Pt(001) on CoSi(110) (FeSi structure) / ML-r2SCAN+rVV10 (remark: this method failed a lab check) / interface separation energy 4.3 J/m2